Machine-learning estimates for known or invented materials (not calculations)

ML-hybrid DFT (HSE06) gives amorphous aluminum silicon scandium oxynitride (Si/(Al+Si+Sc) = 0.37, Sc/(Al+Si+Sc) = 0.12, N/(N+O) = 0.22) (remark: a learned potential made the glass) an estimated band gap (tail states included) of 4.4 eV.

ML-hybrid DFT (HSE06) gives Sr3Tb2O6 (P-1) an optical permittivity ε_opt of 3.4.

ML-r²SCAN+rVV10 with HSE06 band edges gives R-3m MgAl2Se4(0001) on P63/mmc MoSe2(0001), fit 2 a valence band step from MoSe2 to MgAl2Se4 of -0.1 eV.

ML-r²SCAN+rVV10 with HSE06 band edges predicts that a Mo2GaC(0001) contact on AlN(11-20), fit 2 (remark: this method failed a lab check) has a Schottky barrier height for electrons of 2.6 eV.